Estimates, from a fitted model

# ML-estimated Debye temperature [kelvin]; ML-estimated highest optical phonon frequency [wavenumbers]; ML-estimated bulk modulus K [gigapascals]; ML-estimated melting point [K]; ML-estimated thermal conductivity k [W/(m K)]
TmMgCu is 235 246 63 1044 24
GeReSr is 225 252 65 1705 3.4
Fe7Ta3 is 404 365 230 2007 11
Fe2GeSi is 503 402 160 1415 5.6
CaCo1.86Au0.06As1.94 is 278 285 69 1433 15
Al5O26Ti4Y3Yb4 is 574 818 180 2218 3.1
PtSe3 is 212 235 48 1041 2.9
BiP is 184 276 44 775 7.7